Estimates, from a fitted model

For each compound: ML-estimated band gap [eV]; ML-estimated average atomic volume [Å³]; ML-estimated incompressibility [gigapascals]; ML-estimated enthalpy of formation [eV/atom]; ML-estimated shear modulus G [GPa]
Cd5As4H22O26 is 4.6 10.2 40.3 -1.2 16.3
RbLu7Se11 is 1.8 28 49.3 -2.0 24.1
Yb(BiS2)2 is 0.9 25 52 -0.9 22.9
CsZn4In5S12 is 2.8 24 45.2 -0.9 21.0
Zn2AsH8.96Na0.04C6SO9 (space group P21/c) is 3.8 10.6 23.3 -0.79 11.4
MgIn4P4S (space group R3m) is 1.6 25 65 -0.54 29.2
RuO0.195S1.755 is 1.3 14.5 189 -0.71 122
Bi2PO2 (space group C2/m) is 1.5 19.8 44.2 -1.0 19.4
As0.08P0.92 is 0.46 20 26.3 -0.04 21.6
ZnIn2P2 is 1.0 23 60 -0.27 32.3
RbBi3O5 (space group P212121) is 2.7 19.0 29.9 -1.4 18.9
NaTbS2O6 is 5.6 13.7 49.1 -2.3 24.0
PbGe2O6 is 2.6 10.9 195 -1.6 88
Na2Al2SiS6 is 4.0 23 26.8 -1.3 14.3
Ba4Si2Se9 is 2.7 30 33.2 -1.6 16.2
Sc2SeS4O2 is 2.1 19.9 37.7 -1.7 19.9
KAs0.85Bi0.15Se2 is 1.4 30 17.7 -0.68 9.8
CsTi0.2W1.8O6 is 3.3 15.6 76 -2.3 38.6
Cd0.98Zn0.02S (space group P63mc) is 2.5 25 61 -0.78 17.8
CsYSnS4 is 2.7 29 26.0 -1.5 14.0
CsSnCl2.61Br0.39 is 2.6 35 19.8 -1.6 9.8
Na3.2Cs0.8SnTe4 is 1.6 37 14.1 -0.9 6.1
SmB(PO4)2 is 7.8 11.8 91 -3.0 50.0
EuBr3 is 2.4 30 23.8 -2.0 11.0
TmVS4 is 1.4 21 58 -1.4 22.9
MgSr5S6 is 4.0 25 57 -2.3 35.2
Ga1.75Al0.25BP3O12 is 6.9 12.0 50 -2.5 36.8
CsAgZnS2 is 3.1 26 27.4 -0.9 13.6
La1.8Cr0.2O3 is 3.6 16.4 121 -3.6 51
Eu2GeO4 is 2.3 15.6 85 -2.9 40.5
Ca7ZnTi2O12 is 3.9 12.6 120 -3.2 68
K3La0.98Ce0.02P2O8 is 7.6 14.8 59 -2.9 29.9